ML-HSE06 predicts that Mg-site Li in cubic ordered Mg<sub>0.25</sub>Zn<sub>0.75</sub>Se [P-43m, no. 215] (remark: further charges may be stable) has an acceptor ionization energy (-/0) of 0.26 eV.
ML-HSE06 gives a Cd-on-Rb antisite defect in orthorhombic RbCdBr<sub>3</sub> [Pnma, no. 62] (remark: further charges may be stable) an acceptor ionization energy (-/0) of 3.22 eV.
ML-DD-RSH-CAM gives substitutional N on the O site in Sr2CoTaO6 [Fm-3m, #225] (remark: further charges may be stable) an acceptor ionization energy (-/0) of 2.72 eV.
ML-r²SCAN with HSE06 band edges gives the B vacancy in tetragonal Mg<sub>2</sub>B<sub>24</sub>C [P-4n2, no. 118] (remark: further charges may be stable) an acceptor ionization energy (-/0) of 1.00 eV.
ML-HSE06 predicts that Cd-site Li in orthorhombic Cu<sub>2</sub>CdSiTe<sub>2</sub>Se<sub>2</sub> [Fmm2, no. 42] (remark: further charges may be stable) has an acceptor ionization energy (-/0) of 0.04 eV.
ML-HSE06 predicts that Cl on Se's site in Ge2TeSe [Pm] (remark: further charges may be stable) has an acceptor ionization energy (-/0) of 0.18 eV.
ML-DD-RSH-CAM gives Sb on Al's site in Ga2AlN3 [Imm2] (remark: further charges may be stable) an acceptor ionization energy (-/0) of 4.36 eV.
ML-r²SCAN with HSE06 band edges predicts that Ge on As's site in GaAs [P63mc] (remark: further charges may be stable) has an acceptor ionization energy (-/0) of 0.03 eV.
ML-HSE06 predicts that O-site N in tetragonal BaWO<sub>4</sub> [I4<sub>1</sub>/a, no. 88] (remark: further charges may be stable) has an acceptor ionization energy (-/0) of 2.67 eV.
ML-HSE06 predicts that Ba-site K in tetragonal BaMo<sub>4</sub>O<sub>8</sub>(PO<sub>4</sub>)<sub>2</sub> [I-42m, no. 121] (remark: further charges may be stable) has an acceptor ionization energy (-/0) of 1.06 eV.
ML-r²SCAN+rVV10 with HSE06 band edges gives the Se vacancy in orthorhombic ordered Cd<sub>0.2</sub>Mg<sub>0.8</sub>Te<sub>0.8</sub>Se<sub>0.2</sub> [Imm2, no. 44] (remark: further charges may be stable) an acceptor ionization energy (-/0) of 2.62 eV.
ML-r²SCAN with HSE06 band edges gives Sn-site Al in trigonal SrSnTeO<sub>6</sub> [P312, no. 149] (remark: further charges may be stable) an acceptor ionization energy (-/0) of 1.92 eV.
ML-r²SCAN with HSE06 band edges gives La-site Mg in orthorhombic Li<sub>5</sub>Ca<sub>4</sub>La<sub>2</sub>Ag<sub>5</sub>S<sub>12</sub> [Pmm2, no. 25] (remark: further charges may be stable) an acceptor ionization energy (-/0) of 0.14 eV.
ML-r²SCAN with HSE06 band edges predicts that interstitial H in ScAuSn [F-43m] (remark: further charges may be stable) has an acceptor ionization energy (-/0) of 0.08 eV.
ML-r²SCAN with HSE06 band edges predicts that Sc-site Mn in orthorhombic perovskite YScO<sub>3</sub> (remark: further charges may be stable) has an acceptor ionization energy (-/0) of 3.35 eV.
ML-HSE06 predicts that Sn-site Al in monoclinic SrSn(PO<sub>4</sub>)<sub>2</sub> [C2/c, no. 15] (remark: further charges may be stable) has an acceptor ionization energy (-/0) of 0.90 eV.
ML-DD-RSH-CAM predicts that a Nb-on-Y antisite defect in monoclinic YNbO<sub>4</sub> [P2/c, no. 13] (remark: further charges may be stable) has an acceptor ionization energy (-/0) of 5.10 eV.
ML-HSE06 predicts that Ga vacancy in La3MnGaS7 [P63] (remark: further charges may be stable) has an acceptor ionization energy (-/0) of 0.87 eV.
ML-DD-RSH-CAM gives Ge-site Al in α-Ge<sub>3</sub>N<sub>4</sub> (remark: further charges may be stable) an acceptor ionization energy (-/0) of 1.32 eV.
ML-r²SCAN with HSE06 band edges predicts that interstitial H in hexagonal YCuO<sub>2</sub> [P6<sub>3</sub>/mmc, no. 194] (remark: further charges may be stable) has an acceptor ionization energy (-/0) of 2.12 eV.
ML-r²SCAN+rVV10 with HSE06 band edges gives Te-site O in rhombohedral BiSiTe<sub>3</sub> [R-3, no. 148] (remark: further charges may be stable) an acceptor ionization energy (-/0) of 1.00 eV.
ML-HSE06 gives Al-site Hf in B1 AlN (remark: further charges may be stable) an acceptor ionization energy (-/0) of 5.63 eV.
ML-r²SCAN with HSE06 band edges gives Pt on Hf's site in Hf2ON2 [P1] (remark: further charges may be stable) an acceptor ionization energy (-/0) of 1.44 eV.
ML-r²SCAN with HSE06 band edges gives In-site Fe in orthorhombic Mg<sub>2</sub>InPN<sub>4</sub> [Pmn2<sub>1</sub>, no. 31] (remark: further charges may be stable) an acceptor ionization energy (-/0) of 2.76 eV.
ML-HSE06 gives the Mg vacancy in cubic Mg<sub>2</sub>Ge [Fm-3m, no. 225] (remark: further charges may be stable) an acceptor ionization energy (-/0) of 0.00 eV.
ML-r²SCAN+rVV10 with HSE06 band edges gives the Np vacancy in monoclinic NaLiNpS<sub>3</sub> [Pm, no. 6] (remark: further charges may be stable) an acceptor ionization energy (-/0) of 1.09 eV.
ML-DD-RSH-CAM gives Ba-site K in monoclinic Ba<sub>4</sub>Tm<sub>2</sub>O<sub>7</sub> [P2<sub>1</sub>/c, no. 14] (remark: further charges may be stable; 4f levels left out) an acceptor ionization energy (-/0) of 1.65 eV.
ML-r²SCAN with HSE06 band edges predicts that Cr on Li's site in Li2O [Fm-3m] (remark: further charges may be stable) has an acceptor ionization energy (-/0) of 5.85 eV.
ML-HSE06 gives O-site Cl in cubic K<sub>2</sub>MgPuO<sub>6</sub> [Fm-3m, no. 225] (remark: further charges may be stable) an acceptor ionization energy (-/0) of 2.30 eV.
ML-r²SCAN with HSE06 band edges predicts that a Ca-on-Au antisite defect in orthorhombic CaYAuSe<sub>3</sub> [Cmcm, no. 63] (remark: further charges may be stable) has an acceptor ionization energy (-/0) of 1.71 eV.
ML-r²SCAN with HSE06 band edges gives a F self-interstitial in monoclinic NiAu<sub>2</sub>F<sub>8</sub> [P2<sub>1</sub>/c, no. 14] (remark: further charges may be stable) an acceptor ionization energy (-/0) of 2.30 eV.
ML-HSE06 predicts that a Se-on-Ga antisite defect in rhombohedral Zn<sub>3</sub>Ga<sub>2</sub>Se<sub>6</sub> [R3, no. 146] (remark: further charges may be stable) has an acceptor ionization energy (-/0) of 1.09 eV.